# Properties predicted by machine learning

compound; space group; case; theory; result
Ru2VTa(301); I4/mmm; -; an ML model of the study of adsorption in HSE06+D4 (starting from r²SCAN's structures); E_ads(H) from HSE06+D4 -1.05 eV
Pd2CuSi2(103); I4/mmm; -; ML-RPBE; RPBE-calculated adsorption energy E_ads for CO -0.43 eV
Al13Ni3(111); Im-3m; -; ML-RPBE; energy of nitrogen adsorption with the revised Perdew–Burke–Ernzerhof (RPBE) functional -1.10 eV
AlPdTh(11-21); P-62m; -; ML-DFT (r2SCAN); OH adsorption energy (r2SCAN) -2.28 eV
AlSc2Ge(001); Amm2; -; ML-RPBE; energy of hydrogen adsorption with the revised Perdew–Burke–Ernzerhof (RPBE) functional -0.22 eV
Eu3Tl2; P4/mbm; (201) surface; ML-RPBE; energy of hydrogen adsorption with the revised Perdew–Burke–Ernzerhof (RPBE) functional -0.55 eV
BaSeTe3; C2/m; (11-1) surface; ML-RPBE; energy of oxygen adsorption with the revised Perdew–Burke–Ernzerhof (RPBE) functional 1.15 eV
Be3Co4As(112); P4/mmm; -; ML-RPBE; energy of nitrogen adsorption with the revised Perdew–Burke–Ernzerhof (RPBE) functional -0.81 eV
BeN(100); Fm-3m; -; ML-RPBE; energy of carbon adsorption with the revised Perdew–Burke–Ernzerhof (RPBE) functional 3.87 eV
MgCdGe; Cmmm; (010) surface; ML-RPBE; RPBE-calculated adsorption energy E_ads for OH -0.66 eV
PtZn3(010); Pnma; -; ML-RPBE; energy of sulfur adsorption with the revised Perdew–Burke–Ernzerhof (RPBE) functional -0.95 eV
Sn8Ru4Th(001); I4/mmm; -; ML-RPBE; energy of nitrogen adsorption with the revised Perdew–Burke–Ernzerhof (RPBE) functional -0.02 eV
MnCaAs2O7(001); P2_1/c; -; an ML model of the study of adsorption in HSE06+D4 (starting from r²SCAN's structures); OH adsorption energy (HSE06+D4) 0.95 eV
Al2CoGe6; Amm2; (110) surface; an ML model of the study of adsorption in HSE06 (starting from r²SCAN's structures); energy of hydrogen adsorption with the Heyd–Scuseria–Ernzerhof (HSE06) functional -0.26 eV
CoGe; Pm-3m; (100) surface; an ML model of the study of adsorption in HSE06 (starting from r²SCAN's structures); energy of hydrogen adsorption with the Heyd–Scuseria–Ernzerhof (HSE06) functional -0.09 eV
In2Zn2Rb4Se7(010); Cc; -; an ML model of the study of adsorption in HSE06 (starting from r²SCAN's structures); energy of oxygen adsorption with the Heyd–Scuseria–Ernzerhof (HSE06) functional 1.99 eV
CaB2TeO6(112); P1; -; an ML model of the study of adsorption in HSE06+D4 (starting from r²SCAN's structures); E_ads(H) from HSE06+D4 0.23 eV
BeRhO3; R-3; (0001) surface; an ML model of the study of adsorption in HSE06+D4 (starting from r²SCAN's structures); OH adsorption energy (HSE06+D4) 1.40 eV
Mn4B6PoO12; I-43m; (110) surface; ML-RPBE; energy of hydrogen adsorption with the revised Perdew–Burke–Ernzerhof (RPBE) functional 0.35 eV
Bi2BaO6(021); Fddd; -; ML-RPBE; energy of hydrogen adsorption with the revised Perdew–Burke–Ernzerhof (RPBE) functional -1.69 eV
V6GaFe14AgGeMo(10-11); P-3m1; -; ML-DFT (r2SCAN); E_ads(O) from r2SCAN -2.08 eV
ZnPtRhY(210); F-43m; -; ML-DFT (r2SCAN); CH3 adsorption energy (r2SCAN) 0.38 eV
Ni4Cs2SeP3(101); P4mm; -; ML-DFT (r2SCAN); E_ads(H) from r2SCAN -0.15 eV
Mg4Si3As6Te(11-20); R3; -; ML-RPBE; energy of carbon adsorption with the revised Perdew–Burke–Ernzerhof (RPBE) functional 3.68 eV